Estimates, from a fitted model

Columns: ML-estimated θ_D [K]; ML-estimated volume per atom [Å³]; ML-estimated thermal conductivity [W/m·K]; ML-estimated Hill shear modulus [gigapascals]
W0.84Re0.16: 380 15.56 53 164
Rh2Al3Mn (P4/mmm): 470 13.62 30.1 91
Rh1.08Ge0.9Sb0.1: 330 15.01 8.3 71
PPd: 300 15.45 17.7 48.0
SmO2Ge2: 320 16.62 11.2 42.4
Br13Ir3S3Ta2: 130 27.4 1.09 9.9
Al3.8Ga0.2S3: 420 20.0 2.65 31.5
Ni3AlC: 340 10.46 14.0 67
Mg3NiSr: 280 24.3 25.9 19.6
Cd2Mo0.875Rh2.625O2: 280 13.77 9.8 56
Co3O: 400 10.46 13.6 61
Fe2Ca3O6: 470 12.43 4.66 56
BaCu2SnSe2O2: 240 19.94 1.14 26.5
Nb0.93Zr0.07 (Im-3m): 260 18.37 27.6 33.0
MoRuCoGe: 300 13.34 7.5 66
Bi6Al2Ba5: 150 38.2 0.71 16.5